Calculated results with some random noise added

formula  space group  case  functional  remark  result
SiGe, ordered as zinc blende (the real alloy is random)  -  B on Ge's site next to interstitial F  approximate HSE06  B_Ge–F_i can rearrange into a lower defect; F_i can rearrange into a lower defect  fixed-charge binding energy (q = -2) -0.58 eV
4H-SiC  -  single F atom replacing C adjacent to F at an interstitial site  approximate HSE06  -  thermodynamic +1/0 level above the valence band 2.35 eV
α-Al2O3  -  Si_Al-H_i pair  approximate HSE06  -  transition level above valence band (+2/0) 5.67 eV
zinc-blende BAs  -  vacancy-mediated Hf_B (V_B partner), q = -2  approximate HSE06  In r2SCAN the search met a form with two or more host atoms on other elements' sites, 1.5 eV under the path's top; In r2SCAN, at the lowest form, the triplet lies only +0.37 eV from the closed shell before it relaxes, and it has a path only in the smaller cell  energy barrier for diffusion (excluding formation) (in all three dimensions) 3.02 eV
TiO2  P42/mnm  +3 state of interstitially diffusing Al, rutile  approximate r2SCAN  -  energy barrier for diffusion (excluding formation) (along [0 0 1]) 1.22 eV
HfZrO4  Pc  Y_Zr-H_i pair, an ordered alloy  approximate HSE06  -  E(0/-2) − E_VBM 4.04 eV
BN  F-43m  nearest-neighbor pair of oxygen replacing a nitrogen atom and substitutional oxygen on the nitrogen sublattice  approximate HSE06  -  binding energy of the pair in charge state 0 2.34 eV
zinc-blende GaAs  F-43m  As_Ga-Sn_Ga pair  approximate HSE06  -  binding energy (positive if they attract) (As_Ga(0) + Sn_Ga(+1) → As_Ga–Sn_Ga(+1)) -0.18 eV
alpha-quartz SiO2  -  Hf on Si's site next to interstitial O  approximate HSE06  -  binding energy of the complex formed via Hf_Si(0) + O_i(+1) + h⁺ → Hf_Si–O_i(+2) 1.95 eV
orthorhombic Si2N2O  -  Al_Si-Al_Si pair  approximate HSE06  -  binding energy (positive if they attract) (Al_Si(0) + Al_Si(+1) → Al_Si–Al_Si(+1)) -0.09 eV
CaF2  Fm-3m  vacancy on the calcium site next to a V_F vacancy  approximate HSE06  the host may rearrange around v_Ca(0)  binding energy (positive if they attract) (between neutral defects) 7.12 eV
WC-type TaN  -  H_i  approximate r2SCAN  -  activation energy for migration (along [0 0 1]) 1.39 eV
bixbyite Y2O3  -  diffusing Pd interstitials in the 0 charge state  approximate r2SCAN  -  migration barrier (in all three dimensions) 0.73 eV
zinc-blende GaP  F-43m  Cd on Ga's site next to a vacancy of Ga  approximate HSE06  Cd_Ga–v_Ga can rearrange into a lower defect  CBM-referenced depth of ε(-2/-3) 0.78 eV
rhombohedral LaAlO3  R-3c  Sr at a site normally held by La and F substituting for O on neighbouring sites  approximate HSE06  -  E_B (neutral) 6.07 eV
monoclinic HfO2  -  nearest-neighbor pair of Sr in place of one Hf atom and a N_O substitution  approximate HSE06  -  +3/+2 ionization level above the VBM 1.36 eV
β-Si3N4  -  complex of C on the N site and Hf at a Si site  approximate HSE06  -  binding energy with pair and constituents neutral -1.13 eV
MgO  -  S_O + V_O complex with charge 0, rock-salt  approximate r2SCAN  -  activation energy for migration (in all three dimensions) 4.88 eV
wurtzite GaN  -  Fe-on-Ga substitution with the Al-on-Ga substitution as its nearest neighbour  approximate HSE06  -  binding energy for Al_Ga(0) + Fe_Ga(0) → Al_Ga–Fe_Ga(0) 0.13 eV
ZrSiO4  I41/amd  P migration by the interstitial mechanism, zircon-type, charge +5  approximate r2SCAN  r2SCAN's barrier changed by -0.30 eV from the smaller supercell to the larger, so it may not be converged in the cell's size; In r2SCAN a form with the displaced host atom further from the guest, or the host further rearranged, lies up to 0.6 eV below the lowest compact form  kinetic barrier to long-range diffusion (along [0 0 1]) 1.28 eV
In2O3  -  Sc_In bound to a nearest-neighbour In vacancy [-3], bixbyite  approximate r2SCAN  -  diffusion barrier (in all three dimensions) 1.94 eV
Ge-I  -  complex of Al on the Ge site and a H interstitial  approximate HSE06  -  pair binding energy (Al_Ge(-1) + H_i(+1) → Al_Ge–H_i(0)) 0.62 eV
monoclinic ZrO2  P21/c  nearest-neighbour pair of Si substituting for Zr and Sc on the Zr sublattice  approximate HSE06  the host may rearrange around Sc_Zr–Si_Zr(+1)  (+1/0) level measured from the valence band maximum 0.5 eV
zinc-blende ZnS  -  complex of Cl on the S site and Cl on the S site  approximate HSE06  the host may rearrange around Cl_S–Cl_S(0)  neutral-state association energy 0.79 eV
AlAs  -  interstitially diffusing He carrying total charge 0, zinc-blende  approximate r2SCAN  -  diffusion barrier (in all three dimensions) 0.84 eV
wurtzite BeO  -  Li on Be's site next to Li on Be's site  approximate HSE06  -  fixed-charge binding energy (q = -2) -0.57 eV
bulk 2H-WSe2  -  vacancy left by a missing W atom and the Nb-on-W substitution side by side  approximate HSE06  -  (-1/-2) level measured from the valence band maximum 0.71 eV
A-La2O3  -  La vacancy adjacent to F substituting for O  approximate HSE06  F_O–v_La can rearrange into a lower defect  transition level below conduction band (-3/-4) 0.23 eV
wurtzite AlN  -  Ge occupying one Al site directly beside a single Y atom replacing Al  approximate HSE06  -  binding energy (positive if they attract) (between neutral defects) 0.08 eV
C  Fd-3m  complex of sulfur replacing a carbon atom and silicon in place of one carbon atom  approximate HSE06  -  stabilization energy of the pair in S_C(0) + Si_C(0) → S_C–Si_C(0) -0.27 eV
CuAu-type InGaAs2  -  sulfur at an arsenic site paired with interstitial hydrogen, an ordered alloy  approximate HSE06  -  reaction energy gain for S_As(+1) + H_i(+1) → S_As–H_i(+2) -0.49 eV
silicon  -  Au substituting for Si and a single Fe interstitial side by side  approximate HSE06  -  E_B (neutral) 0.97 eV